The numbers that follow are not calculations or measurements: all are machine-learned estimates of what the specified method would give. Some random noise has been added.

For the 1NN complex of substitutional As on the S site with the Li_i defect in bulk 2H-WS2, ML-estimated HSE06 gives the binding energy (drop in energy from two distant neutral defects to one neutral pair) as 1.4 eV.
Here the work of adhesion (energy per area to part the interface into relaxed surfaces, leaving the impurity where the energy is lower) for Au(111) bonded to K-ended KMgF3(001) (cubic perovskite structure) with a sheet density of 1.3e15 Si atoms per cm² in between (remark: not checked against measurements) is given by ML-estimated r2SCAN as 0.23 J/m².
In the ML-estimated HSE06 description of silicon containing one Mo atom in an interstitial position attached to a vacant site bordered by four Te in substitutional positions (remark: all defects neutral), the binding energy of the added interstitial is about -0.2 eV.
For Cu(111) on TaN-ended ε-TaN-type TaN(11-21) with F at 11.4 atoms per nm² between them (remark: this method has passed no lab check, and failed one on pairs that react), the relaxed adhesion energy (work per area to split the interface, minimized over which surface keeps the impurity) expected from ML-estimated r2SCAN+rVV10 is about 0.4 J/m2.
What does ML-estimated r2SCAN give for the interfacial dopant segregation energy of Mg occupying one Ge site sitting between the ZrGe2 (C49) film and the Ge(111) surface (remark: an idealized interface)? about -2.1 eV.
In the case of C occupying one Ge site at the interface that Ge(001) forms with Sc5Si3 (Mn5Si3 type) (remark: an idealized interface), the segregation energy (dopant energy at the best interface site minus that inside the semiconductor) from ML-estimated r2SCAN is -1.1 eV.
Property: interfacial segregation energy; system: one O atom in an interstitial position at the interface that Si(111) forms with Gd5Si3 (remark: an idealized interface); ML-estimated r2SCAN value: -2.0 eV.
At the ML-estimated r2SCAN level, the work of separation after relaxation for Sr(111)/V2C(111) (ζ-Fe2N structure) with O at 12.0 atoms per nm² between film and substrate (remark: not checked against measurements) is 1.89 J/m².
